Output of a DFT surrogate for possibly hypothetical materials (not calculations):

With ML-r2SCAN, we obtain for NiFeS4 (space group P21/c, monoclinic) (remark: without LO-TO splitting) a highest-frequency Γ mode without LO–TO splitting of 463 cm^-1.
With ML-r2SCAN+rVV10, we obtain for Cr(110) on NiSi2(111) (fluorite structure) (remark: this method failed a lab check) a reversible work per unit area to separate the interface into two free surfaces of 3.51 J m-2.
Calculations on a GaAs0.0625Sb0.9375/In0.4375Al0.5625Sb heterostructure on AlP(001) with ML-HSE06 with spin–orbit coupling (remark: this method failed a lab check) yield a valence band offset (first layer relative to the second layer) of 0.13 eV.
With ML-r2SCAN, we obtain for Cu/Ge site exchange in copper germanide (Cu3Ge) (space group Pm-3m, cubic) (charge: 0) an energy cost of swapping two nearby atoms of 0.67 eV.
Calculations on CaPdCuZn2 (space group P4/nmm) with ML-r2SCAN yield a Drude plasma frequency of 5.66 eV.
With ML-HSE06, we obtain for ZrF4·3H2O (space group P21/c, monoclinic) a predicted band gap Eg of 7.67 eV.
With ML-r2SCAN with HSE06 band edges, we obtain for a NiSb/c-BN (001) stack (remark: this method failed a lab check) a Schottky barrier Φn of 3.32 eV.
With ML-r2SCAN, we obtain for the (0001) surface of Cd4TeS3 (space group P3m1) a specific surface energy of 0.39 J m-2.
With an ML model of the study of a defect (r2SCAN, against HSE06's band edges), we obtain for the H interstitial (H_i) in γ-tantalum oxynitride (remark: further charges may be stable) a ΔHf of the defect at EF = E_VBM + Eg/2 in its most favorable growth limit of 0.11 eV.
Calculations on SnO2-GeO2-Ga2O3-ZnO glass (molar ratio 76.4:10.5:4.7:8.4) with ML-r2SCAN+rVV10 (remark: a learned potential made the glass) yield a density of 6.25 g/cm3.
Calculations on Ag2Al2Te3Se (space group P-1, triclinic) with ML-HSEsol yield a static εr of 8.7.
With ML-r2SCAN with hybrid band edges, we obtain for the a-P0.8In0.2O2.3–4H-SiC interface (remark: a learned potential made the glass; this method failed a lab check) an electron barrier height of 3.10 eV.
Calculations on InCoO3 (space group P63/mmc) with ML-DD-RSH-CAM with spin-orbit coupling yield a predicted band gap Eg of 4.03 eV.
Calculations on MnScSnS3 (space group Pnma, orthorhombic) with ML-HSE06 yield a predicted band gap Eg of 1.13 eV.
With ML-r2SCAN+U, we obtain for Sc6CrFe2BO15 (space group Pcca, orthorhombic) an effective mass of holes of 15.3 m_e.
With ML-r2SCAN+rVV10, we obtain for C2/m GaTe (20-1) covered by I4/mmm ZrAl3 (101) (remark: this method failed a lab check) a work per unit area to separate the interface into two free surfaces of 0.72 J m-2.